Estimated by a model fitted to DFT

With ML-estimated HSE06, we obtain for Hf atom at an interstitial site, q = +4 in In0.5Ga0.5As, with In and Ga in alternate (001) planes (the real alloy is mostly random) a kinetic barrier to long-range diffusion of 1.76 eV. Calculations on substitutional Bi on the Si sublattice diffusing with a Si vacancy carrying total charge 0 in SiC (4H) with ML-estimated r2SCAN yield a migration energy of 4.96 eV. Calculations on Bi_int with charge +5 in θ-Al2O3 with ML-r2SCAN yield a diffusion barrier of 2.63 eV. Calculations on mobile interstitial Ta carrying total charge 0 in zinc-blende AlAs with ML-predicted r2SCAN yield a kinetic barrier to long-range diffusion of 1.88 eV. With ML-predicted r2SCAN, we obtain for interstitial F in charge state +1 in rutile TiO2 an energy barrier for diffusion (excluding formation) of 1.51 eV. Calculations on Cr interstitial with charge +3 in CaF2 [Fm-3m] (fluorite-type) with estimated r2SCAN yield a kinetic barrier to long-range diffusion of 2.58 eV. Calculations on diffusing Br interstitials with charge +1 in GeO2 (rutile) with ML-r2SCAN yield a migration barrier of 0.74 eV. Calculations on Ca_Ga–V_Ga pair with charge -4 in GaP (zinc-blende) with ML-r2SCAN yield a long-range migration barrier of 2.24 eV. Calculations on Mg_N bound to a nearest-neighbour N vacancy in TaN (WC-type) with ML-estimated r2SCAN yield a migration energy of 4.66 eV. Calculations on P_i in charge state +1 in SrTiO3 [I4/mcm] (tetragonal) with estimated r2SCAN yield a long-range migration barrier of 1.12 eV. Calculations on vacancy-assisted Sr on Si sites (with V_Si) in the -4 charge state in silicon with surrogate HSE06 yield a hopping barrier for long-range diffusion of 2.53 eV. With surrogate r2SCAN, we obtain for vacancy-mediated Ga_Zr (V_Zr partner) in rock-salt ZrN a diffusion barrier of 3.73 eV. Calculations on Ba(i) carrying total charge +2 in rock-salt MgO with ML-estimated r2SCAN yield a rate-limiting migration barrier of 1.83 eV. Calculations on migration of interstitial S in SiGe [F-43m] (ordered zinc-blende, charge +2) with ML-predicted r2SCAN yield a migration barrier of 1.41 eV. With ML-estimated r2SCAN, we obtain for F_Ge bound to a nearest-neighbour Ge vacancy in charge state +1 in Ge (diamond-cubic) a migration barrier of 1.54 eV. Calculations on the Ru interstitial [+1] in ZnSe (zinc-blende) with surrogate r2SCAN yield a migration enthalpy of 0.6 eV. With ML-estimated r2SCAN, we obtain for S in interstitial configuration in the +2 charge state in wurtzite GaN a long-range migration barrier of 1.28 eV. With ML-estimated HSE06, we obtain for C atom at an interstitial site in charge state 0 in orthorhombic Si2N2O an energy barrier for diffusion (excluding formation) of 1.25 eV. With ML-HSE06, we obtain for As_i in charge state -1 in ZnS [F-43m] (zinc-blende) an activation energy for migration of 0.87 eV. With ML-predicted HSE06, we obtain for the +2 state of Pd atom at an interstitial site in Cu2O (cuprite) an energy barrier for diffusion (excluding formation) of 0.97 eV. With estimated HSE06, we obtain for Fe in interstitial configuration carrying total charge +3 in SiO2 (α-quartz) an energy barrier for diffusion (excluding formation) of 0.24 eV. Calculations on La_Ga + V_Ga complex carrying total charge -3 in Ga2O3 [C2/m] (β-phase) with surrogate r2SCAN yield a migration barrier of 2.45 eV. With ML-estimated r2SCAN, we obtain for Sb on interstitial sites in charge state +1 in bulk 2H-WS2 a migration barrier of 1.12 eV. Calculations on the interstitial S atom carrying total charge 0 in ZrO2 [P21/c] (monoclinic) with estimated r2SCAN yield a diffusion barrier of 1.84 eV.